These calculated values have been blurred a little, so none is exact

Formula & Symmetry & System & Theory & Remark & Result \\
\hline
rock-salt MgO & - & Al_Mg substitutional defect and N substituting for O side by side & approximate HSE06 & - & ε(+2/+1) − E_V 0.7 eV \\
β-Ga2O3 & C2/m & Li at a Ga site beside Li in place of one Ga atom & approximate HSE06 & - & 0/-1 ionization level above the VBM 2.15 eV \\
4H-SiC & - & Cl at a site normally held by C directly beside the F interstitial & approximate HSE06 & - & transition level above valence band (+2/+1) 2.22 eV \\
InGaZnO4 & P2/m & In vacancy adjacent to the Ga-on-Zn substitution, an ordered alloy & approximate HSE06 & the host may rearrange around Ga_Zn–v_In(+1); Ga_Zn–v_In can rearrange into a lower defect & +1/-1 thermodynamic level (from VBM) 0.93 eV \\
rutile SnO2 & - & Sb substituting for Sn adjacent to the N_O substitutional defect & approximate HSE06 & N_O–Sb_Sn(+6) may not be converged; the host may rearrange around N_O–Sb_Sn(+6) & +6/+1 charge-state transition energy above the VBM 0.29 eV \\
wurtzite AlN & P63mc & Ca_Al-Li_Al complex & approximate HSE06 & the host may rearrange around Ca_Al–Li_Al(+2); the host may rearrange around Ca_Al–Li_Al(+1) & +2/+1 level, VBM-referenced -0.22 eV \\
beta-Si3N4 & P63/m & interstitial H next to interstitial O & approximate HSE06 & the host may rearrange around H_i–O_i(-1) & transition level above valence band (+1/-1) 0.99 eV \\
cubic Sc2O3 & Ia-3 & Zr on Sc's site next to a vacancy of O & approximate HSE06 & - & +2/+1 thermodynamic level (from VBM) 3.82 eV \\
cubic diamond (C) & - & single Al atom replacing C adjacent to substitutional N on the C site & approximate HSE06 & - & -1/-2 charge-state transition energy above the VBM 5.01 eV \\
bixbyite In2O3 & - & Zn replacing an In atom next to a vacant In site & approximate HSE06 & the host may rearrange around Zn_In–v_In(+2); the host may rearrange around Zn_In–v_In(+1) & transition level for +2/+1 relative to the VBM 0.7 eV \\
Hf0.5Zr0.5O2 in hafnia's polar orthorhombic form, with Hf and Zr in alternate (001) planes & - & substitutional magnesium on the hafnium sublattice & approximate HSE06 & - & thermodynamic -1/-2 level above the valence band 0.69 eV \\
α-GaN & - & indium substituting for gallium next to lithium replacing a gallium atom & approximate HSE06 & - & +1/0 ionization level above the VBM 0.39 eV \\